Surrogate-model predictions

1. 4H-SiC, Sb-on-C substitution in the first coordination shell of one Be atom in place of a host Si atom: ML-predicted HSE06 energy gain upon Be_Si(0) + Sb_C(+1) → Be_Si–Sb_C(+1) 2.77 eV